Estimates, from a fitted model

Table. ML-estimated isotropic shear modulus [GPa].
MgSrK$_{2}$F$_{6}$, 34.2
Al$_{2}$SrHo$_{2}$O$_{7}$, 111
YB$_{2}$Pd$_{2}$N, 74
Zr0.72Sc0.28O1.893, 89
Mg$_{3}$Sb$_{0.8458}$Ge$_{0.1492}$Bi$_{0.995}$Te$_{0.01}$, 15.5
Pd0.34Co0.66O2, 45.2
Zn$_{3}$Cs$_{6}$As$_{4}$, 9.0
KCaF$_{3}$, 28.1